Machine-learning estimates, not calculations

{"compound": "orthorhombic Fe3Al2Si4(021)/orthorhombic strontium pyrotantalate (010)", "method": "ML-r2SCAN+rVV10", "remark": "this method failed a lab check: work of separation", "interfacial work of separation [J/m^2]": 0.93}
{"compound": "α-Pt2Si(101)/orthorhombic calcium hydride (001)", "method": "ML-r2SCAN+rVV10", "remark": "this method failed a lab check: work of separation", "interfacial work of separation [J/m^2]": 1.61}
{"compound": "orthorhombic Ru2Si(010)/cubic zinc sulfide (110)", "method": "ML-r2SCAN+rVV10", "remark": "this method failed a lab check: work of separation", "interfacial work of separation [J/m^2]": 1.73}
{"compound": "orthorhombic zirconium monosilicide (001)/cubic hafnium dodecaboride (110)", "method": "ML-r2SCAN+rVV10", "interfacial work of separation [J/m^2]": 3.58}
{"compound": "P63/mmc ZrNi3(0001) on Pnma Ni3B(010)", "method": "ML-r2SCAN+rVV10", "interfacial work of separation [J/m^2]": 4.72}
{"compound": "cubic Laves phase ZrW2(110)/L12 trinickel silicide (100)", "method": "ML-r2SCAN+rVV10", "interfacial work of separation [J/m^2]": 5.23}
{"compound": "cementite-type Cr3C(011)/orthorhombic platinum silicide (101)", "method": "ML-r2SCAN+rVV10", "interfacial work of separation [J/m^2]": 3.89}
{"compound": "hexagonal indium nitride (10-10)/tetragonal Ba2ZnN2(101)", "method": "ML-r2SCAN+rVV10", "interfacial work of separation [J/m^2]": 0.95}
{"compound": "cubic YIr2(110)/rhombohedral lanthanum aluminate (11-20)", "method": "ML-r2SCAN+rVV10", "remark": "this method failed a lab check: work of separation", "interfacial work of separation [J/m^2]": 1.72}
{"compound": "cubic TbHg(100)/orthorhombic Pt3Ge2(101)", "method": "ML-r2SCAN+rVV10", "interfacial work of separation [J/m^2]": 3.51}
{"compound": "P63/mmc MgMoN2(0001) on P21/m HfS3(001)", "method": "ML-r2SCAN+rVV10", "interfacial work of separation [J/m^2]": 1.71}
{"compound": "F-43m BeSe(110) on R-3m Sr2NI(10-14)", "method": "ML-r2SCAN+rVV10", "interfacial work of separation [J/m^2]": 0.41}
{"compound": "CaCu5-type YCo5(10-10)/cubic titanium nitride (100)", "method": "ML-r2SCAN+rVV10", "interfacial work of separation [J/m^2]": 2.8}
{"compound": "tetragonal Ta4N5(001)/rhombohedral aluminum fluoride (01-12)", "method": "ML-r2SCAN+rVV10", "remark": "this method failed a lab check: work of separation", "interfacial work of separation [J/m^2]": 1.04}
{"compound": "I4/mcm Mo2B(101) on Pnna SnWO4(010)", "method": "ML-r2SCAN+rVV10", "remark": "this method failed a lab check: work of separation", "interfacial work of separation [J/m^2]": 1.84}
{"compound": "tetragonal TiAlN2(001) [rock salt (100)]/monoclinic SrBi2O4(100)", "method": "ML-r2SCAN+rVV10", "remark": "this method failed a lab check: work of separation", "interfacial work of separation [J/m^2]": 0.88}